Rough figures, taken from calculations and perturbed at random.

Density functional theory with approximate HSE06 hybrid DFT puts the migration barrier (along [0 0 1]) for Ga diffusing interstitially in Si2N2O (Cmc21, orthorhombic, +1 charge state) at 0.37 eV.
Method: approximate r2SCAN meta-GGA; property: transition level above valence band (-2/-4); structure: a Mg atom occupying a Ti lattice site neighboring a Mg atom occupying a Ti lattice site in antiferrodistortive SrTiO3 (remark: sensitive to the host's soft mode; the perfect host can distort, which the reference lacks; the host may rearrange around Mg_Ti–Mg_Ti(-2)); value: about -0.33 eV.
Approximate r²SCAN+rVV10 with HSE06 band edges valence offset (film less substrate) for the ZrGeTe4(010)/SrTa4O11(11-20) heterointerface: 3.21 eV.
Applied to the InxGa1−xAs (x = 0.5)–AlAs1−xSbx (x = 0.5) heterointerface, pseudomorphic on InP(110), approximate HSE06 + spin-orbit coupling gives the hole barrier from the first layer into the second as about -0.11 eV.
With the approximate r2SCAN meta-GGA functional, the metastable transition level above valence band (0/-1) for the F interstitial neighboring the F interstitial in 4H-SiC works out to about 1.5 eV.
What does approximate HSE06 hybrid DFT give for the binding energy (positive if they attract) (between neutral defects) of an O atom occupying a C lattice site neighboring a C monovacancy in 4H-SiC (P63mc)? about 2.6 eV.
